At the ML-HSE06 hybrid DFT level, Mg2NiCuFe2 [C2/m] shows a predicted band-gap energy of 0.00 eV. At the ML-HSE06 hybrid DFT level, Cs6Ge3Sb6Pd2Au4 [Amm2] shows a predicted band-gap energy of 1.06 eV. According to ML-GW (G0W0 from r²SCAN), Li3GaB2O6 [P-1] has a predicted band-gap energy of 7.90 eV. At the ML-HSE06 hybrid DFT level, Mg6AsPN2 [R32] shows a predicted band-gap energy of 2.28 eV. According to ML-HSE06 hybrid DFT, PbV6Ba2CO20 [Pbcm] has a predicted band-gap energy of 3.73 eV. According to ML-HSE06 hybrid DFT, PtEuBr6 [C2/c] has a predicted band-gap energy of 1.08 eV. At the ML-HSE06+D3 level, Pb2TeI2 [R-3m] shows a predicted band-gap energy of 1.86 eV. According to ML-HSE06 hybrid DFT, FrSiO2F [P21/m] has a predicted band-gap energy of 6.14 eV. According to ML-HSE06 hybrid DFT, Bi4AcSr4O11 [Pa-3] has a predicted band-gap energy of 0.00 eV. At the ML-HSE06 hybrid DFT level, La6Ge3TeS2 [C2/m] shows a predicted band-gap energy of 0.00 eV. At the ML-HSE06 hybrid DFT level, NbAlCa2O6 [C2/m] shows a predicted band-gap energy of 4.86 eV. At the ML-HSE06 hybrid DFT level, Nb4MgNa2O8 [R-3m] shows a predicted band-gap energy of 2.26 eV. At the ML-HSE06 hybrid DFT level, K2Fe2O(Co2O4)2Cl2·4H2O [Fdd2] shows a predicted band-gap energy of 3.21 eV. According to ML-HSE06 hybrid DFT, MnSHCl [Pmn21] has a predicted band-gap energy of 3.82 eV. At the ML-GW (G0W0 from r²SCAN) level, VCaS3 [I222] shows a predicted band-gap energy of 0.87 eV. At the ML-HSE06 hybrid DFT level, TbRuSe [P21/c] (remark: 4f levels left out) shows a predicted band-gap energy of 0.00 eV.